Neural-network predictions (not first-principles results):

With ML-r2SCAN+rVV10, we obtain for ErCsSiS₄ in P2₁2₁2₁ an electron effective mass of 1.55 m_0.
Calculations on the (111) facet of Co₂₁Ga₂B₆ (cobalt gallium boride) in Fm3̄m with ML-DFT (r2SCAN) yield a meta-GGA (r2SCAN) adsorption energy for *N of -0.72 eV.
With ML-r2SCAN+rVV10, we obtain for a film of orthorhombic Sc₂S₃(001) on hexagonal MoSe₂(0001) (remark: this method failed a lab check) a work of separation of 0.33 J m⁻².
With ML-DFT (r2SCAN), we obtain for amorphous Y20Se68S12 (remark: a learned potential made the glass) a static relative permittivity εr of 13.9.
Calculations on V₅RhSi₂ (vanadium rhodium silicide) in P4̄m2 with ML-DFT (r2SCAN) yield a rigidity modulus of 129 GPa.
Calculations on CeBaKSbO₆ in P1̄ (temperature: 300) with ML-DFT (r2SCAN) yield an isotopically pure average lattice thermal conductivity at 300 K (r2SCAN, BTE) of 2.09 W/(m K).
Calculations on Pd3B on diamond(111) with ML-DFT (r2SCAN) yield a specific interface energy γi of 3.74 J m⁻².
With ML-DFT (r2SCAN), we obtain for La8Ce7Eu14Rh3O48 in P4mm a bulk modulus B of 134 GPa.
With ML-DFT (r2SCAN), we obtain for Ca4TeSe3 in R3m a predicted bandgap of 2.83 eV.
Calculations on a film of TiO₂(112) [I4₁/amd] on rhombohedral Sb₂Te₃(0001) with ML-r2SCAN+rVV10 with HSE06 band edges yield a valence band offset ΔEv (positive if lower in Sb₂Te₃) of -3.49 eV.
With ML-DFT (r2SCAN), we obtain for Sr₂LaNbN₄ (strontium lanthanum niobium nitride) in Pmn2₁ an electron effective mass of 0.89 m_0.
With ML-DFT (r2SCAN), we obtain for amorphous P₅₂Si₂₆Pt₁₆Ca₆ (remark: a learned potential made the glass) a formation energy of -0.37 eV per atom.
Calculations on amorphous SiO₂-Sc₂O₃-Ta₂O₅ (molar ratio 92.5:5.4:2.2) with an ML model of a learned potential yield a specific mass of 2.48 g/cm³.
Calculations on Zr6Mg23Ge in Fm-3m with ML-DFT (r2SCAN) yield a rigidity modulus of 29.0 GPa.
With ML-r2SCAN+rVV10 with HSE06 band edges, we obtain for the fcc Pt(111)/cubic BN(110) interface (remark: this method failed a lab check) a φBn of 3.24 eV.
With ML-r2SCAN+U, we obtain for CuCaSrO₂I₂ in I4mm a hole eff. mass of 0.61 m_0.
With ML-DD-RSH-CAM, we obtain for the point defect Va_O in GaBiCaB₂O₇ in Cmm2 (remark: further charges may be stable) a transition level ε(0/+) measured from the VBM of 4.08 eV.
Calculations on Nb₆V₃O₁₁ (niobium vanadium oxide) in C2/m with ML-DFT (r2SCAN) (remark: without LO-TO splitting) yield a highest optical phonon frequency at Γ of 652 cm^-1.
Calculations on Sc5Mg2 in I4/mmm with ML-DFT (r2SCAN) yield a bulk resistivity at room temperature of 66 μΩ-cm.
Calculations on amorphous Co₇₈B₁₂Cr₁₀ with ML-DFT (r2SCAN) (remark: a learned potential made the glass; the modulus is about 15% above a fully relaxed glass's) yield a modulus of elasticity of 162 GPa.
Calculations on Sc₂NiGe₃ (scandium nickel germanide) in Cm with ML-DFT (r2SCAN) yield a bulk resistivity at room temperature of 49 μΩ-cm.
Calculations on Au₂Ag₃In₂Zn₃Sr₃ in P4/mmm with ML-DFT (r2SCAN) yield a predicted bandgap of 0.00 eV.
Calculations on BeIn₂Te₄ (beryllium indium telluride) in I4̄ with ML-HSE06+D3 yield a formation energy of -0.41 eV per atom.
Calculations on Cu₄LiSr₂SbS₇ in Pnnm with ML-hybrid DFT (HSE06) yield a predicted bandgap of 1.47 eV.